Properties predicted by machine learning (not simulated directly):

Pnma PtSi(011) on P21/c HfO2(10-1) was studied in ML-r²SCAN+rVV10 with HSE06 band edges (remark: this method failed a lab check), where its Schottky barrier to the conduction band equals 1.8 eV.

P63/mmc WB2(10-12) on Cmc21 Gd3GaO6(110) was studied in ML-r²SCAN+rVV10 with HSE06 band edges (remark: this method failed a lab check; 4f levels left out), where its Schottky barrier to the conduction band equals 2.1 eV.

cubic BeS(110) with a cubic Ca(111) overlayer was studied in ML-r²SCAN+rVV10 with HSE06 band edges (remark: this method failed a lab check), where its Schottky barrier to the conduction band equals 0.9 eV.

Within ML-r²SCAN+rVV10 with HSE06 band edges, hexagonal CdS(10$\bar{1}$0) with a tetragonal Y$_{2}$BiO$_{2}$(001) overlayer (remark: this method failed a lab check) is found to have a Schottky barrier to the conduction band of -0.1 eV.

Within ML-r²SCAN+rVV10 with HSE06 band edges, P-3m1 Sb2Te(0001) on Fm-3m LiF(100) (remark: this method failed a lab check) is found to have a Schottky barrier to the conduction band of 5.6 eV.

Within ML-r²SCAN+rVV10 with HSE06 band edges, GaNO$_{4}$(01$\bar{1}$2) [P3$_{1}$21] with a fcc Cu(100) overlayer (remark: this method failed a lab check) is found to have a Schottky barrier to the conduction band of 1.4 eV.

cubic SrTiO$_{3}$(100) with a CsCl-type PrCd(110) overlayer was studied in ML-r²SCAN+rVV10 with HSE06 band edges (remark: this method failed a lab check; 4f levels left out), where its Schottky barrier to the conduction band equals 0.1 eV.

Cmcm ZrSi2(010) on P42/mnm TiO2(100) was studied in ML-r²SCAN+rVV10 with HSE06 band edges (remark: this method failed a lab check), where its Schottky barrier to the conduction band equals 0.5 eV.

Within ML-r²SCAN+rVV10 with HSE06 band edges, Ruddlesden-Popper Ba$_{2}$ZrS$_{4}$(001) with a rock-salt TbTe(100) overlayer (remark: this method failed a lab check; 4f levels left out) is found to have a Schottky barrier to the conduction band of -0.8 eV.

Within ML-r²SCAN+rVV10 with HSE06 band edges, perovskite YScO$_{3}$(001) with a fcc Ag(111) overlayer (remark: this method failed a lab check) is found to have a Schottky barrier to the conduction band of 3.4 eV.

Within ML-r²SCAN+rVV10 with HSE06 band edges, orthorhombic Sc$_{2}$Se$_{3}$(001) with a fcc Pd(110) overlayer (remark: this method failed a lab check) is found to have a Schottky barrier to the conduction band of 0.5 eV.

Within ML-r²SCAN+rVV10 with HSE06 band edges, R-3m PdCoO2(01-12) on P21/c HfO2(10-1) (remark: this method failed a lab check) is found to have a Schottky barrier to the conduction band of 3.0 eV.

hexagonal InGaO$_{3}$(0001) with a tetragonal Fe$_{2}$B(001) overlayer was studied in ML-r²SCAN+rVV10 with HSE06 band edges (remark: this method failed a lab check), where its Schottky barrier to the conduction band equals -0.1 eV.

cubic Mg$_{2}$Ge(111) with a fcc Au(111) overlayer was studied in ML-r²SCAN+rVV10 with HSE06 band edges (remark: this method failed a lab check), where its Schottky barrier to the conduction band equals 0.2 eV.

Pbcn FeAl3Si2(001) on P-4m2 InGaP2(100) [zincblende (110)] was studied in ML-r²SCAN+rVV10 with HSE06 band edges (remark: this method failed a lab check), where its Schottky barrier to the conduction band equals 0.9 eV.

cubic TbNiSb(110) with an orthorhombic Pt$_{2}$Ge$_{3}$(100) overlayer was studied in ML-r²SCAN+rVV10 with HSE06 band edges (remark: this method failed a lab check; 4f levels left out), where its Schottky barrier to the conduction band equals 0.2 eV.

tetragonal TlInSe$_{2}$(110) with a tetragonal MoO$_{2}$(101) overlayer was studied in ML-r²SCAN+rVV10 with HSE06 band edges (remark: this method failed a lab check), where its Schottky barrier to the conduction band equals -0.1 eV.

Pm-3m PdCu3(100) on R-3m Sb2Te3(0001) was studied in ML-r²SCAN+rVV10 with HSE06 band edges (remark: this method failed a lab check), where its Schottky barrier to the conduction band equals -0.2 eV.

monoclinic Gd$_{3}$BiO$_{3}$(100) with a MAX-phase Ti$_{2}$AlN(0001) overlayer was studied in ML-r²SCAN+rVV10 with HSE06 band edges (remark: this method failed a lab check; 4f levels left out), where its Schottky barrier to the conduction band equals 0.8 eV.

P-AuBr(001) with a rhombohedral Y$_{2}$C(10$\bar{1}$4) overlayer was studied in ML-r²SCAN+rVV10 with HSE06 band edges (remark: this method failed a lab check), where its Schottky barrier to the conduction band equals 1.5 eV.

trigonal Mg$_{3}$Nb$_{6}$O$_{11}$(0001) with a monoclinic Ir$_{4}$Si$_{5}$(100) overlayer was studied in ML-r²SCAN+rVV10 with HSE06 band edges (remark: this method failed a lab check), where its Schottky barrier to the conduction band equals 0.6 eV.

Within ML-r²SCAN+rVV10 with HSE06 band edges, orthorhombic Ag$_{2}$BaSnS$_{4}$(100) with a cubic YMg(100) overlayer (remark: this method failed a lab check) is found to have a Schottky barrier to the conduction band of 0.6 eV.

Within ML-r²SCAN+rVV10 with HSE06 band edges, Pnma Cr3C2(001) on P4/nmm Ba2OTe(001) (remark: this method failed a lab check) is found to have a Schottky barrier to the conduction band of 0.1 eV.

Within ML-r²SCAN+rVV10 with HSE06 band edges, cubic CuBr(110) with a cubic TiN(100) overlayer (remark: this method failed a lab check) is found to have a Schottky barrier to the conduction band of 0.6 eV.

orthorhombic SiS$_{2}$(110) with a CsCl-type PrCd(100) overlayer was studied in ML-r²SCAN+rVV10 with HSE06 band edges (remark: this method failed a lab check; 4f levels left out), where its Schottky barrier to the conduction band equals 1.2 eV.

Within ML-r²SCAN+rVV10 with HSE06 band edges, tetragonal GeO$_{2}$(110) with a hexagonal V$_{2}$AlC(0001) overlayer (remark: this method failed a lab check) is found to have a Schottky barrier to the conduction band of 0.2 eV.

Within ML-r²SCAN+rVV10 with HSE06 band edges, monoclinic As$_{2}$Te$_{3}$(001) with a hexagonal Zn(0001) overlayer (remark: this method failed a lab check) is found to have a Schottky barrier to the conduction band of 0.2 eV.

Within ML-r²SCAN+rVV10 with HSE06 band edges, Fm-3m Pt(110) on Ibam Ba2ZnBi2(010) (remark: this method failed a lab check) is found to have a Schottky barrier to the conduction band of 0.2 eV.

Within ML-r²SCAN+rVV10 with HSE06 band edges, cubic CdSe(110) with an A15 Nb$_{3}$Au(100) overlayer (remark: this method failed a lab check) is found to have a Schottky barrier to the conduction band of -0.2 eV.

triclinic Nb$_{2}$Se$_{9}$(001) with a cubic ScAl$_{3}$(100) overlayer was studied in ML-r²SCAN+rVV10 with HSE06 band edges (remark: this method failed a lab check), where its Schottky barrier to the conduction band equals 0.6 eV.

Within ML-r²SCAN+rVV10 with HSE06 band edges, P-3m1 Ta2C(0001) on C2/m Lu2Si2O7(110) (remark: this method failed a lab check) is found to have a Schottky barrier to the conduction band of 1.6 eV.

Pnnm CrB4(001) on R-3m MgCN2(01-12) was studied in ML-r²SCAN+rVV10 with HSE06 band edges (remark: this method failed a lab check), where its Schottky barrier to the conduction band equals 2.3 eV.